Approximate values: calculated results with some random noise added.

The approximate DFT-r2SCAN functional places the three-dimensional diffusion barrier (upper limit) for Si migration by the vacancy mechanism in Ga2O3 (C2/m, β-phase, on Ga's site, paired with a vacancy of Ga, charge -2) (remark: r2SCAN's barrier changed by +0.40 eV from the smaller supercell to the larger, so it may not be converged in the cell's size) at 3.08 eV.
For molybdenum hopping between interstitial positions in θ-aluminium oxide (C2/m, +2 charge state, unpaired electrons: 2), approximate DFT-r2SCAN gives the three-dimensional diffusion barrier (upper limit) as about 2.36 eV.
The table lists the approximate DFT-r2SCAN three-dimensional diffusion barrier (upper limit) for chromium hopping between interstitial positions in polar orthorhombic hafnium dioxide (Pca21, +3 charge state, unpaired electrons: 3) as 4.34 eV.
This section concerns aluminum hopping between interstitial positions in zircon-type hafnium(IV) silicate (I41/amd, +3 charge state), whose three-dimensional diffusion barrier (upper limit) in approximate DFT-r2SCAN is 1.81 eV.
Applied to As migration by the interstitial mechanism in HfO2 (P21/c, monoclinic, charge +3), approximate DFT-r2SCAN gives the three-dimensional diffusion barrier (upper limit) as 3.4 eV.
Applied to beryllium hopping between interstitial positions in α-quartz silicon(IV) oxide (P3221, +2 charge state), approximate DFT-r2SCAN gives the three-dimensional diffusion barrier (upper limit) as about 1.7 eV.
The approximate DFT-r2SCAN value of the diffusion barrier in the (0 1 0) plane (upper limit) for gallium hopping between interstitial positions in ordered ferroelectric hafnium zirconate (Pc, +1 charge state) is about 1.93 eV.
The approximate DFT-r2SCAN three-dimensional diffusion barrier (upper limit) for P migration by the vacancy mechanism in SiC (P63mc, 4H, on Si's site, paired with a vacancy of Si, charge -2, unpaired electrons: 1) is 4.19 eV.
Question: For manganese hopping between interstitial positions in ordered ferroelectric hafnium zirconate (Pc, +3 charge state, unpaired electrons: 4), what is the three-dimensional diffusion barrier (upper limit) in approximate DFT-r2SCAN? Answer: 2.8 eV.
This section concerns Ru migration by the interstitial mechanism in BeO (P63mc, wurtzite, charge +1, unpaired electrons: 1), whose three-dimensional diffusion barrier (upper limit) in approximate DFT-r2SCAN is 1.41 eV.
Evaluating the three-dimensional diffusion barrier (upper limit) for manganese hopping between interstitial positions in hexagonal lanthanum(III) oxide (P-3m1, +2 charge state, unpaired electrons: 5) (remark: The lowest form's or the saddle's largest moves, in the smaller cell and then in HSE06, add up to over 0.8 Å, so HSE06's value is less sure) with approximate DFT-r2SCAN gives 2.2 eV.
The predicted three-dimensional diffusion barrier (upper limit) for ruthenium hopping between interstitial positions in orthorhombic yttrium(III) fluoride (Pnma, +1 charge state, unpaired electrons: 1), using approximate DFT-r2SCAN, is 2.12 eV.
We report the approximate DFT-r2SCAN three-dimensional diffusion barrier (upper limit) for ruthenium hopping between interstitial positions in rutile titanium(IV) oxide (P42/mnm, +2 charge state) (remark: The test that the top is a first-order saddle didn't settle) as 3.18 eV.
In the case of boron hopping between interstitial positions in rhombohedral lithium metatantalate (R3c, +3 charge state), the three-dimensional diffusion barrier (upper limit) from approximate DFT-r2SCAN is about 1.90 eV.
Using approximate DFT-r2SCAN, we find that the three-dimensional diffusion barrier (upper limit) for P migration by the interstitial mechanism in La2O3 (P-3m1, hexagonal, charge +5) (remark: The lowest form's or the saddle's largest moves, in the smaller cell and then in HSE06, add up to over 0.8 Å, so HSE06's value is less sure) is 3.30 eV.
